Machine-learning estimates for real and hypothetical materials (not simulated directly):

C$_{16}$H$_{12}$Sr$_2$O in P1 was studied in ML-r2SCAN+rVV10, where its average electron effective mass equals 3 mₑ.

a-Ge$_{0.5}$Nb$_{0.5}$Se$_{1.37}$N$_{0.59}$ on top of 4H-SiC was studied in ML-r2SCAN with hybrid band edges (remark: a learned potential made the glass; this method failed a lab check), where its electron injection barrier equals 0.2 eV.

Within ML-r2SCAN+rVV10, the CrAsS$_4$ bilayer (remark: this method failed a lab check) is found to have a work of separation of 0.26 J m-2.

a-SnZnO$_3$ on top of monolayer MoS$_2$ was studied in ML-r2SCAN with hybrid band edges (remark: a learned potential made the glass; this method failed a lab check), where its electron injection barrier equals -0.7 eV.

Within ML-HSE06, C$_{32}$H$_{37}$BrO$_5$ in P1 is found to have a predicted VBM–CBM gap of 4.3 eV.

glassy Hf–Mg–Zr–Sr–O (23.1 at.% Hf, 5.1 at.% Mg, 4.7 at.% Zr, 3.2 at.% Sr and 63.9 at.% O) was studied in ML-r2SCAN+rVV10 (remark: a learned potential made the glass), where its elastic modulus equals 133 GPa.

Within ML-r²SCAN, the interchange of one Sr atom and one Ba atom in SrBa$_2$F$_6$ in Immm (charge: 0) is found to have a formation energy of a close antisite pair of 0.0 eV.

Within ML-r²SCAN, NpSr$_2$Cs$_2$O$_6$ in C2/m is found to have a B$_0$ of 52 GPa.

the β-Al$_{0.25}$In$_{0.25}$Ga$_{1.5}$O$_3$–β-Al$_{1.5}$In$_{0.5}$O$_3$ heterointerface grown on β-AlIn$_{0.25}$Ga$_{0.75}$O$_3$(001) was studied in an ML model of a dielectric-dependent hybrid+SOC (remark: this method failed a lab check), where its valence band step from the second layer to the first layer equals 0.3 eV.

$\mathrm{Ti_{Ge}}$ in Ge$_2$P$_2$S$_6$ in P2$_1$/c was studied in ML-DD-RSH-CAM (remark: further charges may be stable), where its (0/-) charge transition level above the VBM equals 2.6 eV.

the Hg$_{0.0625}$Mg$_{0.9375}$S$_{0.875}$Se$_{0.125}$–Zn$_{0.125}$Cd$_{0.25}$Mg$_{0.625}$S heterointerface grown on ZnSe(001) was studied in ML-HSE06+SOC (remark: this method failed a lab check), where its conduction band step from the first layer to the second layer equals -0.1 eV.

Within an ML model of the study of adsorption in HSE06 (starting from r2SCAN's structures), a (101)-oriented AlPtZr surface in Pnma is found to have a HSE06-calculated hydrogen adsorption energy ΔE_H of -0.9 eV.

Within an ML model of a dielectric-dependent hybrid+SOC, the Ba$_{0.5}$Sr$_{0.5}$Hf$_{0.5}$Sn$_{0.5}$O$_3$–LaAl$_{0.5}$Sc$_{0.5}$O$_3$ heterointerface grown on LaScO$_3$(001) (remark: this method failed a lab check) is found to have a valence band step from the second layer to the first layer of -0.6 eV.

Within ML-r2SCAN+rVV10 with HSE06 band edges, Sc$_2$C(10-10)/SrPo(100) (remark: this method failed a lab check) is found to have a barrier height Φ$_{Bn}$ of 0.2 eV.

a (111)-oriented double perovskite OsLa$_2$NaO$_6$ surface (from the bulk band edges) was studied in ML-HSE06, where its IP equals 5.6 eV.

Within ML-r²SCAN, a (0001)-oriented HgCa$_2$Rb$_3$F$_9$ surface in P-3m1 is found to have a surface energy σ of 0.5 J m-2.

Mo in Ti at 650 K was studied in ML-r²SCAN, where its grain boundary segregation free energy equals -0.4 eV.

Within ML-r²SCAN, Pt$_3$ZrLaBa in C2/m is found to have a Drude plasma energy ħΩ_p of 3.0 eV.

NpU$_3$K$_4$O$_{12}$ in Im-3m was studied in ML-r2SCAN+U and HSE06, where its total (electronic + ionic) dielectric constant equals 19.

Within ML-r²SCAN, crystalline InC on amorphous ZrO2 (remark: a learned potential made the glass; this method failed a lab check) is found to have an effective work function of 4.0 eV.

Within ML-r2SCAN+rVV10, Zn$_8$MnMgSe$_{10}$ in P-1 is found to have a predicted VBM–CBM gap of 1.8 eV.

Bi$_3$AuBa$_2$ in Pmm2 was studied in ML-r2SCAN+rVV10, where its B$_0$ equals 38 GPa.

monolayer PtS2 on NbC(100) was studied in ML-r2SCAN+rVV10, where its unrelaxed W$_{sep}$ equals 1.1 J m-2.

Within ML-r²SCAN, Nb$_3$As$_2$ClO$_{12}$ in P-1 (remark: without LO-TO splitting) is found to have a top zone-centre optical mode of 1007 cm⁻¹.